Estimates from a network trained on simulations for materials that may not exist (not simulated directly)

When carbon nitride imide (C₂HN₃) is calculated with ML-r2SCANh, the total (electronic + ionic) dielectric constant is 7.3.